# ML estimates

AlCdAsSe (R3m), (11-20) surface plane
functional: ML-r2SCAN+rVV10
VBM depth below vacuum: 5.80 eV

HgB<sub>4</sub>As<sub>4</sub>S (I-4), (2 1 0) surface plane
functional: ML-r2SCAN+rVV10
VBM depth below vacuum: 5.35 eV

ReNbIrO<sub>6</sub> (Pna2<sub>1</sub>), (1 1 0) surface plane
functional: ML-r²SCAN
VBM depth below vacuum: 5.19 eV

WRh<sub>2</sub>O<sub>6</sub> (P4<sub>2</sub>/mnm), (1 1 0) surface plane
functional: ML-r²SCAN
VBM depth below vacuum: 5.87 eV

SrC2 (Cmce), (010) surface
functional: ML-r²SCAN
VBM depth below vacuum: 4.47 eV

Si<sub>20</sub>Ge<sub>10</sub>C<sub>27</sub> (P-3m1), (11-20) surface plane
functional: ML-r²SCAN
VBM depth below vacuum: 5.16 eV

ZnOLiI (Pbca), (0 0 1) surface plane
functional: ML-r²SCAN
VBM depth below vacuum: 6.39 eV

HfSr<sub>2</sub>Se<sub>4</sub> (Pbca), (0 0 1) surface plane
functional: ML-r2SCAN+rVV10
VBM depth below vacuum: 4.80 eV